Rough figures, taken from calculations and perturbed at random

compound & space group & case & method & result \\
\hline
Si3N4 & P63/m & migration of interstitial As, β-phase, charge -1 & approximate HSE06 & energy barrier for diffusion (excluding formation) (along [0 0 1]) 0.57 eV \\
hafnon, HfSiO4 & - & H atom at an interstitial site in charge state -1 & approximate HSE06 & hopping barrier for long-range diffusion (in all three dimensions) 0.04 eV \\
GaAs & F-43m & interstitial H atom, q = +1, zinc-blende & approximate r2SCAN & long-range migration barrier (in all three dimensions) 0.49 eV \\
silicon & - & Sn_int^+2 & approximate HSE06 & activation energy for migration (in all three dimensions) 1.32 eV \\